# Predictions of a model fitted to DFT for real and hypothetical materials

With ML-HSE06, we obtain for Sr on Hg's site in HgGa4As4Se (R3m) (remark: further charges may be stable) a trap level E_t − E_v (+1/0) of 0.0 eV.

With ML-HSE06, we obtain for the (001) surface plane of B7H14Cd2N4O2 (P-1) (from the bulk band edges) an ionisation energy of 6.2 eV.

With ML-r2SCAN+rVV10, we obtain for non-crystalline Al0.63B0.37O1.327N0.115 (remark: a learned potential made the glass) a dens. of 2.8 g/cc.

Calculations on Nb2RhO3 (Amm2) with ML-r2SCAN yield a bulk modulus B_0 of 222 GPa.